Ag<sub>7</sub>LiPd<sub>3</sub>Te<sub>6</sub> in P3m1 by ML-DFT (r2SCAN) → estimated VBM–CBM gap 0.0 eV
crystalline Cr<sub>3</sub>Nb in contact with a-HfSiO<sub>4</sub>, interfacial oxygen 4.5 nm⁻² by ML-DFT (r2SCAN) (remark: a learned potential made the glass) → work of adhesion W<sub>ad</sub> for rigid separation 1.7 J/m²
film of indium phosphide (110) (F-43m) on Rb<sub>2</sub>Se<sub>3</sub>(010) (Cmc2<sub>1</sub>) by ML-r2SCAN+rVV10 with HSE06 band edges → hole barrier from the film into the substrate 0.3 eV
a-Si<sub>0.37</sub>Nb<sub>0.34</sub>Hf<sub>0.17</sub>Ti<sub>0.12</sub>O<sub>2.17</sub> by ML-DFT (r2SCAN) (remark: a learned potential made the glass) → ε(0) 12